Estimates, from a fitted model

Columns: ML-estimated minimum direct gap [eV]; ML-estimated thermal conductivity [W/(cm K)]
Cs2AgBiBr4.97I1.03 (Fm-3m) 2.5 0.0032
ILuS 3.8 0.023
BaGeS3 3.3 0.011
GeS0.49Te0.51 1.0 0.010
Sm1.09Bi0.91Se3 1.0 0.0068
Ba5Si2As6 (Pbam) 1.2 0.012
CeGe3N5 2.5 0.09
Cd3Se2Br2 2.8 0.009
Ge0.35Sn0.65S 1.4 0.010
BaCuO3Sc 3.5 0.022
GeTe0.22Se0.78 0.42 0.009
CeNdS3 1.2 0.012
Hg3H2O2 2.3 0.013
BaNbO(AsO4) 3.9 0.015
CoCN 1.7 0.23
Na6CuO5 (I4mm) 2.1 0.035
Li2S2O7 8.3 0.019
ZrGa6Cu3S14 2.0 0.020
Ta0.4Si0.6N0.927 2.0 0.30
BaHoAgSe3 (Pnma) 2.3 0.009
YInFe2S5 1.2 0.016
Te3O 1.0 0.016
Cu0.7Cr0.3OsO4 0.40 0.075
Rb2LiGaAs2 1.7 0.013